Estimated by a model fitted to DFT

A single Ge atom replacing C in the first coordination shell of substitutional La on the Si site in zinc-blende SiC was studied in ML-predicted HSE06 (remark: shallow levels aren't counted), where its transition level above valence band (+2/+1) equals 0.35 eV.
Within ML-estimated HSE06, Lu substituting for Hf paired with a N interstitial in monoclinic HfO2 (remark: shallow levels aren't counted) is found to have a ε(-1/-2) above the valence band maximum of 2.87 eV.
Within estimated HSE06, substitutional Sc on the Al site in the first coordination shell of Ta occupying one Al site in θ-Al2O3 is found to have a neutral binding energy of 0.37 eV.